ML-r²SCAN+rVV10 with HSE06 band edges gives Cmcm Y3Ge4(001) on Pnma SrCO3(001) (remark: this method failed a lab check) a barrier height ΦBn of 1.13 eV.
ML-r²SCAN+rVV10 with HSE06 band edges gives I41/amd Mo2N(101) on P42/mnm SnO2(110) (remark: this method failed a lab check) a barrier height ΦBn of -0.37 eV.
ML-r²SCAN+rVV10 with HSE06 band edges predicts that R32 Ni3S2(01-12) on Cc Cu2SiS3(010) (remark: this method failed a lab check) has a barrier height ΦBn of 1.66 eV.
ML-r²SCAN+rVV10 with HSE06 band edges gives IrO2(101) on Ba3As14(010) (remark: this method failed a lab check) a barrier height ΦBn of 1.06 eV.
ML-r²SCAN+rVV10 with HSE06 band edges predicts that Ti5Al2C3(0001) on MgO2H2(0001) (remark: this method failed a lab check) has a barrier height ΦBn of 1.67 eV.
ML-r²SCAN+rVV10 with HSE06 band edges predicts that Nb(100) on MoF4(10-2) [P21/c] (remark: this method failed a lab check) has a barrier height ΦBn of 0.83 eV.
ML-r²SCAN+rVV10 with HSE06 band edges gives P63/mmc Ru(0001) on R-3 MnTiO3(10-14) (remark: this method failed a lab check) a barrier height ΦBn of 1.33 eV.
ML-r²SCAN+rVV10 with HSE06 band edges predicts that BaAg2(112) on MoO3(100) (remark: this method failed a lab check) has a barrier height ΦBn of 0.23 eV.